Surrogate-model predictions

Within ML-predicted hybrid DFT (HSE06), the P_Hf–N_O pair in monoclinic hafnium dioxide (#14) is found to have an association energy for N_O⁴⁺ + P_Hf⁺ ⇌ (N_O-P_Hf)⁵⁺ (positive if bound) of 1.05 eV.
The Zn_Ga–Cd_Ga pair in gallium mononitride was studied in surrogate hybrid DFT (HSE06) (remark: shallow levels aren't counted), where its ε(0/-) − E_v equals 0.43 eV.
Hf on Mo's site next to Ti on Mo's site in 2H-MoS2 (P63/mmc) was studied in surrogate hybrid DFT (HSE06), where its association energy for Fermi level in the middle of the gap (positive if bound) equals -0.31 eV.
Within estimated hybrid DFT (HSE06), As on Ti's site next to Te on O's site in rutile TiO2 (P42/mnm) is found to have an association energy for As_Ti⁺ + Te_O⁰ ⇌ (As_Ti-Te_O)⁺ (positive if bound) of 0.52 eV.
Within ML-hybrid DFT (HSE06), Mn on Zr's site next to interstitial H in monoclinic ZrO2 (P21/c) is found to have an association energy for neutral pair from neutral constituents (positive if bound) of 3.64 eV.
Within ML-estimated hybrid DFT (HSE06), the C_P–B_In pair in indium monophosphide is found to have an association energy for B_In⁰ + C_P⁻ ⇌ (B_In-C_P)⁻ (positive if bound) of -0.23 eV.
Within ML-estimated hybrid DFT (HSE06), Cl on O's site next to interstitial Co in α-Al2O3 (R-3c) is found to have an association energy for neutral pair from neutral constituents (positive if bound) of 2.05 eV.
Within estimated hybrid DFT (HSE06), Mg on Ga's site next to interstitial Mn in beta-Ga2O3 (C2/m) is found to have an association energy for Mg_Ga⁻ + Mnᵢ⁰ ⇌ (Mg_Ga-Mnᵢ)⁻ (positive if bound) of 0.2 eV.